Machine-learning estimates, not calculations

Calculations on BaSnO3 (100) on top of LaOS (111) with ML-predicted r²SCAN+rVV10 yield a work of separation of 1.67 J m⁻².
Calculations on NbAu2 (10-11) on top of 4H SiC (10-10) with ML-predicted r²SCAN+rVV10 (remark: this method failed a lab check: work of separation) yield a work of separation of 3.1 J m⁻².